These calculated values have been blurred a little, so none is exact.

Note on the GaP/Si(001) heterojunction with Te replacing an interfacial Si atom (0.84×10¹⁴ per cm²): energy of segregation from the silicon interior to the interface with approximate r²SCAN is about -0.13 eV.
Our approximate r²SCAN estimate of the complex binding energy (energy released on pairing) for F_O[0] + Zr_Y[+1] → (F_O-Zr_Y)[+1] for a F_O-Zr_Y pair in C-type Y₂O₃ is 0.16 eV.
For a system consisting of TiSe₂/1L GaTe (remark: this method failed a lab check: a barrier's change between two contacts, against spectra), the approximate r2SCAN+rVV10 with HSE06 band edges φBn is 1.49 eV.
The unrelaxed W_sep that approximate r2SCAN+rVV10 assigns to W(111)/1L α-In₂Se₃ (octahedral In down) (remark: the sheet didn't stay whole) is about 3.91 J m-2.
When WTeS on WS2 is treated with approximate r2SCAN+rVV10 with HSE06 band edges, the conduction band offset (WTeS relative to WS₂) is about -0.27 eV.
With approximate r²SCAN, the activation energy of diffusion for migration of the Si_Ta–Vac_Ta pair in cubic Ta (Im3̄m, bcc) is 3.05 eV.
In this work, the conduction band offset (BaHCl relative to KTaO₃) for P4/nmm BaHCl(101) on Pm-3m KTaO3(110) at the approximate r2SCAN+rVV10 with HSE06 band edges level is about 2.0 eV.
For reference, the approximate PBE0 complex binding energy (energy released on pairing) for Cl_O[+1] + S_O[+2] → (Cl_O-S_O)[+3] for a Cl_O-S_O pair in monoclinic Ga₂O₃ is about 0.15 eV.
For the site energy when replacing nitrogen in the interior of GaN, with the main interface site taken as zero for In₀.₂₅Ga₀.₇₅N on (0001) GaN with As substitution for N at the interface (2.85×10¹⁴ per cm²), the approximate HSE value is about 0.5 eV.
Q: What is the approximate r2SCAN+rVV10 with HSE06 band edges conduction band offset (Al₂O₃ relative to InSe) for monoclinic Al₂O₃(100) grown on rhombohedral InSe(0001)? A: 2.94 eV.
For reference, the approximate r²SCAN change in the band discontinuities ΔEv and ΔEc (In₀.₅Al₀.₅As minus In₀.₅Ga₀.₅As) for In₀.₅Al₀.₅As on (001) In₀.₅Ga₀.₅As with Bi substitution for As at the interface (0.72×10¹⁴ per cm²) is about 0.01 eV.
Evaluating the valence band offset (GeSe relative to ZrNCl) for ZrNCl on GeSe (remark: unreliable, as it has next to no gap; this method failed a lab check: barrier for holes) with approximate r2SCAN+rVV10 with HSE06 band edges gives 2.3 eV.
Evaluating the (0/-2) thermodynamic transition level above the valence band edge for a N_O-Fᵢ pair in monoclinic ZrO₂ (P2₁/c) (remark: N_O–F_i(0) can rearrange into a lower defect; N_O–F_i can rearrange into a lower defect) with approximate PBE0 gives about 2.87 eV.
At the approximate HSE level, the complex binding energy (energy released on pairing) for neutral pair from neutral constituents for an O_C-O_C pair in 3C-SiC is about 0.86 eV.
The approximate HSE functional places the complex binding energy (energy released on pairing) for neutral pair from neutral constituents for a Ga_Al-N_O pair in θ-Al₂O₃ at about 0.27 eV.
The value we adopt for the approximate r²SCAN relative energy of the most stable configuration found at 4.16 Å separation (q = +1, closest pair set to zero) of a Cl_O-La_Al pair in alpha-Al₂O₃ is 0.67 eV.
With approximate HSE, the metastable (-2/-3) thermodynamic transition level below the conduction band edge for a Sc_Hf-Vac_O pair in polar orthorhombic HfO₂ (Pca2₁) is about 0.53 eV.
System: a La_Hf-Sc_Hf pair in monoclinic HfZrO₄ (Pc, an ordered alloy) (remark: the host may rearrange around La_Hf–Sc_Hf(0)); functional: approximate HSE; complex binding energy (energy released on pairing) for neutral pair from neutral constituents: about 0.98 eV.
